Surrogate-model predictions

Compound	Symmetry	System	Method	Remark	Result
theta-Al2O3	-	interstitial H next to interstitial K	ML-predicted HSE06	-	binding energy of the neutral pair 4.24 eV
C	Fd-3m	nearest-neighbour configuration of Mo at a site normally held by C and As at a site normally held by C	ML-estimated HSE06	-	energy released by the reaction As_C(+1) + Mo_C(-1) → As_C–Mo_C(0) 2.17 eV
bixbyite In2O3	-	Re-on-In substitution directly beside Ti substituting for In	estimated HSE06	-	binding energy of the neutral pair -0.24 eV
wurtzite AlN	P63mc	Mn_Al-V_Al complex	estimated HSE06	shallow levels aren't counted	transition level above valence band (-2/-3) 3.04 eV
hexagonal La2O3	-	nearest-neighbor pair of Nb at a La site and Mg on the La site	surrogate HSE06	shallow levels aren't counted	transition level for +2/+1 relative to the VBM 0.58 eV
hcp Ru	-	P substituting Ru and migrating via a Ru vacancy	ML-predicted r2SCAN	-	hopping barrier for long-range diffusion 1.76 eV
zircon, ZrSiO4	-	nearest-neighbour pair of the Sn_Si substitutional defect and Sn substituting for Zr	estimated HSE06	shallow levels aren't counted	+1/0 level relative to the VBM 0.23 eV
diamond cubic Si	-	one Mg atom in place of a host Si atom adjacent to Te on the Si sublattice	ML-HSE06	-	binding energy in the neutral charge state 3.15 eV